Values estimated by a neural network for real and hypothetical materials (not first-principles results):

- orthorhombic SmCsSiSe4 [P212121]: ML-r²SCAN+rVV10 (remark: 4f levels left out) band gap pressure coefficient -57 meV/GPa
- Sr4Zn3Al [Pm]: ML-r2SCAN reflectance R(λ_dip) 43 %
- monoclinic Co5Zn2Mg4 [P2/m]: ML-r2SCAN real dielectric function ε1(633 nm) -7
- tetragonal Mg4Cu4ZrY [P4/mmm]: ML-r2SCAN elastic constant C12 47 GPa